# Predictions of a model fitted to DFT

Within ML-r2SCAN meta-GGA, Au2Rh4Cd5Zr2 in P21212, orthorhombic is found to have a C66 of 53.1 GPa. Ge3O4 in Pbam was studied in ML-r2SCAN meta-GGA, where its C66 equals 33.8 GPa. Within ML-r2SCAN meta-GGA, Hf7Ga6SiRu3Rh in I422, tetragonal is found to have a C66 of 95.0 GPa. MgSrBaSbAs in Cmc21, orthorhombic was studied in ML-r2SCAN+rVV10 and r2SCAN, where its C66 equals 32.2 GPa. Ga2S5 in Cm was studied in ML-r2SCAN+rVV10, where its C66 equals 15.4 GPa. Within ML-r2SCAN meta-GGA, La4GaSn3 in Pmm2 is found to have a C66 of 59.4 GPa. NSnIn2 in Amm2, orthorhombic was studied in ML-r2SCAN meta-GGA, where its C66 equals 34.9 GPa. Within ML-r2SCAN meta-GGA, Y3MgCo2 in P4/mmm is found to have a C66 of 37.0 GPa. Within ML-r2SCAN meta-GGA, Th6As2TeP3 in C2/m, monoclinic is found to have a C66 of 41.0 GPa. CuY4Ge2Sb2As3 in Cmcm, orthorhombic was studied in ML-r2SCAN+rVV10, where its C66 equals 52.4 GPa. Within ML-r2SCAN meta-GGA, LaGe3Al3 in Pmmn, orthorhombic is found to have a C66 of 45.5 GPa. ZnAgYSi2 in P2/c, monoclinic was studied in ML-r2SCAN meta-GGA, where its C66 equals 49.6 GPa. Within ML-r2SCAN meta-GGA, InFeY2O in P4/mmm, tetragonal is found to have a C66 of 45.1 GPa. Ga4CuIr3Y2 in P-4m2, tetragonal was studied in ML-r2SCAN meta-GGA, where its C66 equals 29.3 GPa. Within ML-r2SCAN+rVV10, SnSF2 in Pnna, orthorhombic is found to have a C66 of 14.0 GPa. RuP2O7 in Cmcm, orthorhombic was studied in ML-r2SCAN+U, where its C66 equals 40.1 GPa. CsSbF4 (cesium tetrafluoroantimonate) in P21/c, monoclinic was studied in ML-r2SCAN meta-GGA, where its C66 equals 8.7 GPa. Within ML-r2SCAN meta-GGA, LaBO3 (lanthanum orthoborate) in C2/c, monoclinic is found to have a C66 of 68.4 GPa. Mg4RhAu in C2/m was studied in ML-r2SCAN meta-GGA, where its C66 equals 61.2 GPa. Within ML-r2SCAN meta-GGA, I2CrO4 in Pnma, orthorhombic is found to have a C66 of 20.9 GPa. Within ML-r2SCAN meta-GGA, CuLaNaS3 in Cmcm, orthorhombic is found to have a C66 of 13.4 GPa. Within ML-r2SCAN meta-GGA, Sc6As2PSe3 in C2/m, monoclinic is found to have a C66 of 50.9 GPa. Within ML-r2SCAN+rVV10, PaKRb2Se4 in P2/m, monoclinic is found to have a C66 of 14.2 GPa. Ti4AlN4 in I4/m, tetragonal was studied in ML-r2SCAN meta-GGA, where its C66 equals 148.2 GPa.